# Values estimated by a neural network for possibly hypothetical materials

| Formula | Space group | Functional | Remark | Result |
|---|---|---|---|---|
| rhombohedral B6P(10-11)/rhombohedral RbSmO2(10-14) interface, lattice match 2 | - | ML-r2SCAN+rVV10 with HSE06 band edges | 4f levels left out | ΔE_c (B6P relative to RbSmO2) -0.98 eV |
| Hf15SiO32 | I-42m, tetragonal | ML-r2SCAN meta-GGA | - | effective mass of the hole polaron 7.0 m₀ |
| Pt2Hf2Ge | R-3m, rhombohedral | ML-r2SCAN meta-GGA | - | imaginary part of the dielectric constant due to interband transitions at 3 eV 14.7 |
| I41/a ZrGeO4(001) on Fm-3m PbS(100) | - | ML-r2SCAN+rVV10 | - | interfacial dipole 0.47 eV |